# Properties predicted by machine learning for possibly hypothetical materials (not calculations)

| compound | space group | case | theory | remark | result |
|---|---|---|---|---|---|
| Ca5Sn2As6 | Pbam | Al on Sn's site, in the growth that favours it most | ML-r²SCAN+rVV10 with HSE06 band edges | further charges may be stable | formation energy with Fermi level in mid gap -0.1 eV |
| Br1 C1 Y3 | Cmcm, no. 63 | - | ML-r²SCAN | - | shear modulus 42 GPa |
| Al1 Ca8 O13 Ta2 W1 | I4mm, no. 107 | (1 0 0)-oriented surface | ML-r²SCAN | - | work function 2.4 eV |
| Al2 Re1 Ti1 | Fm-3m, no. 225 | - | ML-r²SCAN | - | energy of formation -0.3 eV/atom |
| Ga2HfIn | R3 | (01-12) surface | ML-GGA-PBEsol | - | work function 4.2 eV |
| NiCr6Te6 | P-62m | - | ML-r²SCAN+rVV10 | - | estimated band gap 0.0 eV |
| Ba1 La2 O5 Pd1 | P4/mbm, no. 127 | - | ML-HSE | - | electronic permittivity 4.8 |
| C1 Mn2 Si1 Ti1 | Cmcm, no. 63 | - | ML-r²SCAN | - | plasma frequency 2.7 eV |